NbCa2P7 (P-4m2, no. 115)
functional: ML-DFT (r2SCAN)
permittivity at 633 nm (ε2): 10.3